Output of a DFT surrogate for known or invented materials (not calculations):

Q: What does ML-r2SCAN+rVV10 give for the BaTiSi3O9(0001) (P-6c2)/Co3O4(100) (Fd-3m) interface, fit 2?
A: The dipole-induced potential shift at the interface is -0.13 eV.